Machine-learning estimates, not calculations

Formula  Space group  Case  Theory  Remark  (0/-) level relative to the valence band maximum [eV]
wurtzite GaN  P6_3mc, no. 186  (Hf_{Ga} + Li_{Ga}) complex  ML-HSE06  shallow levels aren't counted  0.73